Estimates, from a fitted model

Columns: ML-estimated heat of formation [eV/atom]; ML-estimated thermal conductivity [W/(m K)]; ML-estimated bulk modulus [GPa]; ML-estimated melting point [K]; ML-estimated Debye temperature [kelvin]
Ga2SiO5: -2.61, 6.5, 147, 1792, 600
LaCr2RhS4O13: -1.85, 2.98, 64, 1240, 400
B3Zr2: -1.00, 70, 213, 3032, 780
NB3: -0.51, 66, 181, 2029, 1200
Y2Cr17: 0.08, 12.9, 147, 1789, 480
Re2I7: -0.14, 1.02, 12.8, 673, 110
Er2Se3O12: -1.80, 2.80, 57, 1079, 310
neodymium orthoantimonate: -2.66, 4.78, 145, 1990, 420
Al2CuSb: -0.12, 47.6, 74, 874, 310
CsK2AlCO5: -2.35, 1.09, 43.3, 1224, 310
Cs2CdF4: -2.77, 1.24, 35.2, 993, 210
rhombohedral La2S0.8Te2.2 (No. 166): -1.98, 1.21, 50, 1755, 200
Ir8Au5: 0.21, 48.2, 261, 1842, 270
LaBTe3: -0.83, 0.99, 33.9, 1230, 180
HfTaNi9Sn6: -0.35, 9.3, 145, 1491, 300
Rb4Ga2SeCl14: -1.53, 0.59, 13.6, 674, 170
AuIr: 0.24, 51, 250, 1760, 240
thallium(III) selenide: -0.23, 0.54, 22.2, 645, 130
Nb8O12Sr: -2.60, 4.11, 191, 2137, 520
CoCu: 0.07, 106, 155, 1378, 390
SrSn2: -0.53, 2.18, 36.8, 1144, 210
Cr8Se9: -0.69, 3.57, 69, 1439, 230
Se3O8: -0.57, 2.33, 16.6, 349, 210
FeIn2: 0.03, 8.4, 82, 947, 260